Machine-learning estimates, not calculations

wurtzite GaN, nearest-neighbor pair of Ti on the Ga site and substitutional Ge on the Ga sublattice; ML-HSE06; binding energy (positive if they attract) (Fermi level at mid-gap): -0.44 eV
monoclinic ZrO2, complex of carbon at an oxygen site and substitutional cadmium on the zirconium sublattice; ML-predicted HSE06; fixed-charge binding energy for C_O(+4) + Cd_Zr(-2) → C_O–Cd_Zr(+2): 3.12 eV
rhombohedral LaAlO3, Sr substituting for La and one Na atom in place of a host Al atom side by side; ML-HSE06; binding energy (attraction positive) for Na_Al(-2) + Sr_La(-1) → Na_Al–Sr_La(-3): -0.25 eV
3C-SiC, aluminum atom occupying a silicon site next to selenium at a carbon site; estimated HSE06; binding energy (attraction positive) for Al_Si(-1) + Se_C(+2) → Al_Si–Se_C(+1): 1.32 eV